Please note that all values here are machine-learned estimates of the indicated method's results, not actual calculations or measurements. Some random noise has been added.

Evaluating the Eb for neutral pair from neutral constituents (isolated defects minus complex) for Ge on Si's site next to Ru on Si's site in diamond cubic Si (Fd-3m) with ML-estimated HSE06 gives 0.0 eV.
If ML-estimated HSE06 is used for the vanadium interstitial trapped by a vacancy decorated with two N on adjacent substitutional sites in silicon (Si), the resulting trapping energy (energy released when the neutral cluster binds one more neutral interstitial) is 2.73 eV.
Turning to the oxygen-sodium pair (O_i–Na_i) in zinc-blende Si0.5Ge0.5 (long-range-ordered alloy), the ML-estimated HSE06 complex binding energy (neutral pair from neutral constituents, positive if bound) amounts to about 0.93 eV.
For interstitial Li bound to a vacancy whose nearest neighbours include two Zn in α-Ge, the sequential binding energy (energy with which the preformed neutral cluster holds one further neutral interstitial) at the ML-estimated HSE06 level of theory is 1.3 eV.
